Estimated by a model fitted to DFT

Crystal	System	Method	Remark	Ε(+7/+5) measured down from the conduction band edge [eV]
polar orthorhombic HfO2	nearest-neighbor pair of substitutional niobium on the hafnium sublattice and carbon substituting for oxygen	ML-estimated HSE06	shallow levels aren't counted	4.13